At the ML-r2SCAN+rVV10 level, AgP<sub>2</sub>Se (P3m1) shows a Young's modulus (Y) of 47.1 GPa. At the ML-r2SCAN+rVV10 level, CdZn3Te4 (Pmn21) shows a Young's modulus (Y) of 56 GPa. According to ML-DFT (r2SCAN), LuCu<sub>4</sub>Sb<sub>12</sub> (Im-3) has a Young's modulus (Y) of 66 GPa. According to ML-DFT (PBEsol), Zn<sub>24</sub>Co<sub>3</sub>Pt<sub>2</sub>Se<sub>10</sub>S<sub>4</sub> (P-1) has a Young's modulus (Y) of 73 GPa. At the ML-DFT (r2SCAN) level, SrLa<sub>2</sub>Re<sub>6</sub>Ge<sub>6</sub> (I4/mmm) shows a Young's modulus (Y) of 160 GPa. At the ML-DFT (r2SCAN) level, YAs<sub>3</sub>O<sub>9</sub> (C2/c) shows a Young's modulus (Y) of 66 GPa. According to ML-r2SCAN+D4, Sr2ZnI6 (P-4) has a Young's modulus (Y) of 14.1 GPa. At the ML-DFT (r2SCAN) level, LiAg<sub>2</sub>SbS<sub>3</sub> (P1) shows a Young's modulus (Y) of 28.7 GPa.